1. Mg2HfSe4 (I4/mmm), (110) surface, from the bulk band edges: ML-r2SCAN+rVV10 ionization potential 5.76 eV
2. Cd(H2SO4)2(HSO4)2 (Fmm2, No. 42), (131) face, from the bulk band edges: ML-HSE06 ionization potential 9.62 eV
3. CoFe2In3GaO10 (R3m, No. 160), (0001) face, from the bulk band edges: ML-HSE06 ionization potential 6.47 eV
4. NiCoV2O7 (Cc, No. 9), (11-1) face, from the bulk band edges: ML-r2SCAN ionization potential 7.22 eV
5. LaHfTaO6 (P-31c, No. 163), (10-10) face, from the bulk band edges: ML-HSE06 ionization potential 7.26 eV
6. Ba2GeP2 (P21/c), (011) surface, from the bulk band edges: ML-HSE06 ionization potential 2.74 eV
7. caesium tetrachlorozincate (Pna21, No. 33), (110) face, from the bulk band edges: ML-HSE06 ionization potential 7.29 eV
8. Zr2SiO6 (C2/c), (100) surface, from the bulk band edges: ML-HSE06 ionization potential 8.37 eV
9. CdIn2GeAs4 (I-42m), (001) surface, from the bulk band edges: ML-HSE06 ionization potential 4.87 eV
10. Ca2CrFeO5 (Pnma, No. 62), (001) face, from the bulk band edges: ML-r2SCAN+U ionization potential 5.16 eV
11. BaPdSc2O6 (P21/c, No. 14), (021) face, from the bulk band edges: ML-HSE06 ionization potential 5.93 eV
12. FeGa2Te4 (P-42m), (100) surface, from the bulk band edges: ML-r2SCAN ionization potential 5.10 eV
13. Rb2B12H12 (Fm-3), (111) surface, from the bulk band edges: ML-HSE06 ionization potential 7.74 eV
14. Na3PuSc3Hg3S14 (P2/c), (101) surface, from the bulk band edges: ML-HSE06 ionization potential 6.01 eV
15. TiSnS3 (Pnma, No. 62), (101) face, from the bulk band edges: ML-r2SCAN+rVV10 ionization potential 4.89 eV
16. LaMnF7 (P21/c, No. 14), (102) face, from the bulk band edges: ML-HSE06 ionization potential 10.94 eV
17. Cs2CuP (Pmmm, No. 47), (130) face, from the bulk band edges: ML-r2SCAN+rVV10 ionization potential 1.80 eV
18. NdCuV2O7F (P4/mmm, No. 123), (210) face, from the bulk band edges: ML-r2SCAN (remark: 4f levels left out) ionization potential 6.96 eV
19. K3Cu2MgF9 (Cmcm, No. 63), (010) face, from the bulk band edges: ML-r2SCAN ionization potential 4.92 eV
20. FrOsF6 (R-3m, No. 166), (10-14) face, from the bulk band edges: ML-r2SCAN ionization potential 7.56 eV
21. FrYUSe5 (Cmcm, No. 63), (010) face, from the bulk band edges: ML-r2SCAN+rVV10 ionization potential 3.74 eV
22. Mg3Mn4O7 (Immm, No. 71), (100) face, from the bulk band edges: ML-HSE06 ionization potential 4.44 eV
23. CaAlGaS4 (P-1, No. 2), (010) face, from the bulk band edges: ML-HSE06 ionization potential 6.63 eV
24. B2Ge2O7 (P21/c, No. 14), (010) face, from the bulk band edges: ML-r2SCAN ionization potential 8.42 eV
25. BeGeP2 (P-4m2, No. 115), (112) face, from the bulk band edges: ML-r2SCAN ionization potential 5.48 eV
26. Zn6Se5Te (C2/m, No. 12), (131) face, from the bulk band edges: ML-r2SCAN ionization potential 5.25 eV
27. CH6N6O (P21/c, No. 14), (10-2) face, from the bulk band edges: ML-HSE06 ionization potential 6.99 eV
28. ordered CaSe0.5S0.5 (P4/mmm, No. 123), (100) face, from the bulk band edges: ML-HSE06 ionization potential 5.35 eV
29. Mg4OSe2S (P-4m2, No. 115), (001) face, from the bulk band edges: ML-r2SCAN+rVV10 ionization potential 6.53 eV
30. SrAgTeF (P4/nmm), (101) surface, from the bulk band edges: ML-HSE06 ionization potential 4.46 eV
31. BaSr2Ge3O9 (P-1, No. 2), (001) face, from the bulk band edges: ML-r2SCAN ionization potential 5.73 eV
32. C8H10O8 (P21/c, No. 14), (001) face, from the bulk band edges: ML-r2SCAN ionization potential 6.37 eV